# Estimates from a network trained on simulations for possibly hypothetical materials (not simulated directly)

Task: estimate the ML-r2SCAN+rVV10 result for Fm-3m Ag(111) on I41/a BaMoO4(101).
Answer: dipole potential step across the interface 1.54 eV

Q: What does ML-r2SCAN+rVV10 give for a Pnma BaCl$_{2}$(100)/P6$_{3}$mc ZnS(0001)B [4H polytype] stack, lattice match 2?
A: The dipole potential step across the interface is -0.33 eV.

Q: What does ML-r2SCAN+rVV10 give for a P6$_{3}$mc CuI(10$\bar{1}$0)/Pnma LaScO$_{3}$(001) stack?
A: The dipole potential step across the interface is 0.94 eV.

Task: estimate the ML-r2SCAN+rVV10 result for a Fm$\bar{3}$m NiSi$_{2}$(110)/I4/mmm Ba$_{3}$In$_{2}$O$_{6}$(001) stack.
Answer: dipole potential step across the interface 1.85 eV

Q: What does ML-r2SCAN+rVV10 give for a P2$_{1}$/c LaTaO$_{4}$(001)/F$\bar{4}$3m CdS(100) stack, lattice match 2?
A: The dipole potential step across the interface is -0.94 eV.

Task: estimate the ML-r2SCAN+rVV10 result for an Imma SiB$_{3}$(110)/Pm$\bar{3}$m CsCl(110) stack.
Answer: dipole potential step across the interface 2.15 eV

Task: estimate the ML-r2SCAN+rVV10 result for P-3m1 Sb2Te(0001) on P63mc AlN(11-20).
Answer: dipole potential step across the interface -0.14 eV

Q: What does ML-r2SCAN+rVV10 give for P63/mmc WSe2(0001) on I-42d MgSiAs2(100), fit 3?
A: The dipole potential step across the interface is -0.14 eV.

Task: estimate the ML-r2SCAN+rVV10 result for a C2/m Nb$_{2}$Se(100)/Fm$\bar{3}$m MgO(100) stack, lattice match 2.
Answer: dipole potential step across the interface 1.00 eV

Task: estimate the ML-r2SCAN+rVV10 result for a Pmc2$_{1}$ AlInN$_{2}$(010) [wurtzite (10-10)]/P3$_{1}$21 Se(10$\bar{1}$0) stack.
Answer: dipole potential step across the interface -0.54 eV

Q: What does ML-r2SCAN+rVV10 give for a F$\bar{4}$3m AlAs(111)B/F$\bar{4}$3m AgI(110) stack, lattice match 2?
A: The dipole potential step across the interface is 0.10 eV.

Q: What does ML-r2SCAN+rVV10 give for a R$\bar{3}$m KLaO$_{2}$(0001)/Fm$\bar{3}$m CaF$_{2}$(111) stack?
A: The dipole potential step across the interface is -0.14 eV.

Task: estimate the ML-r2SCAN+rVV10 result for a Pnma NiGe(001)/P6$_{3}$mc GaN(0001)A stack, lattice match 2.
Answer: dipole potential step across the interface -0.61 eV

Task: estimate the ML-r2SCAN+rVV10 result for a P2$_{1}$/m Zn$_{3}$Mo$_{2}$O$_{9}$(001)/P6$_{3}$cm GdInO$_{3}$(11$\bar{2}$0) stack.
Answer: dipole potential step across the interface 0.90 eV

Q: What does ML-r2SCAN+rVV10 give for a Fm$\bar{3}$m SnF$_{3}$(110)/Pnma LaAsTe(101) stack?
A: The dipole potential step across the interface is 1.05 eV.

Q: What does ML-r2SCAN+rVV10 give for a P6$_{3}$mc BeO(11$\bar{2}$0)/Fd$\bar{3}$m Si(110) stack, lattice match 4?
A: The dipole potential step across the interface is -1.28 eV.

Q: What does ML-r2SCAN+rVV10 give for a Pm$\bar{3}$m KMgF$_{3}$(100)/Fm$\bar{3}$m CaF$_{2}$(110) stack?
A: The dipole potential step across the interface is 0.80 eV.

Task: estimate the ML-r2SCAN+rVV10 result for Fm-3m KF(100) on F-43m ZnTe(110).
Answer: dipole potential step across the interface -1.12 eV

Q: What does ML-r2SCAN+rVV10 give for Fm-3m LiBr(100) on P21/c LaTaO4(100)?
A: The dipole potential step across the interface is 1.03 eV.

Q: What does ML-r2SCAN+rVV10 give for P21/m HfSe3(001) on C2/m Al2O3(100)?
A: The dipole potential step across the interface is -0.21 eV.

Q: What does ML-r2SCAN+rVV10 give for a Pm$\bar{3}$m NdZn(110)/P4/nmm BiOBr(001) stack?
A: The dipole potential step across the interface is -1.04 eV.

Q: What does ML-r2SCAN+rVV10 give for a Pm$\bar{3}$m RbCaF$_{3}$(110)/R3m ZrCl$_{2}$(0001) stack?
A: The dipole potential step across the interface is 0.07 eV.

Q: What does ML-r2SCAN+rVV10 give for a F$\bar{4}$3m AlP(111)A/P4$_{2}$/mnm SnO$_{2}$(101) stack?
A: The dipole potential step across the interface is -0.82 eV.

Q: What does ML-r2SCAN+rVV10 give for P4/mmm CuAu(001) on Fd-3m Si(100)?
A: The dipole potential step across the interface is -0.45 eV.